Neural-network predictions for possibly hypothetical materials (not first-principles results):

[ML-r2SCAN+rVV10 with HSE06 band edges] tetragonal Cu₂ZnSiTe₄(001)/orthorhombic Rb₂P₃(011) interface: valence band offset E_v(film) − E_v(substrate) = -0.17 eV
[ML-r2SCAN+rVV10 with HSE06 band edges] tetragonal CuGaSe₂(101)/SiO₂(001) (P4₁2₁2) interface: valence band offset E_v(film) − E_v(substrate) = 3.60 eV